Task: estimate the ML-r²SCAN result for a-Si<sub>20.3</sub>Mg<sub>20.3</sub>O<sub>56.4</sub>N<sub>3</sub> (remark: a learned potential made the glass).
Answer: ΔE<sub>f</sub> -2.82 eV per atom

Task: estimate the ML-r²SCAN result for a-Al<sub>12.1</sub>Si<sub>11.7</sub>Ta<sub>10.7</sub>O<sub>60.3</sub>N<sub>5.2</sub> (remark: a learned potential made the glass).
Answer: ΔE<sub>f</sub> -2.80 eV per atom